Estimates from a network trained on simulations for known or invented materials (not first-principles results)

| crystal | space group | theory | shear elastic modulus [GPa] |
|---|---|---|---|
| C13H12Cl2O5 | Cmcm | ML-r²SCAN+rVV10 | 5.7 |
| orthorhombic Sc6Te | Pnma | ML-r2SCAN | 35.5 |
| Pt8Zn2Ge | C2/m | ML-LDA | 64 |
| monoclinic Li2BaW2O8 | P2_1/c | ML-r2SCAN | 16.2 |
| tetragonal SrYF5 | P4/mmm | ML-r²SCAN+U | 42.4 |
| cubic Rb3OBr | Pm-3m | ML-r²SCAN+rVV10 | 12.3 |
| triclinic PbZr7O16 | P1 | ML-r2SCAN | 83 |
| trigonal SrLaIr | P3m1 | ML-r²SCAN+rVV10 | 10.4 |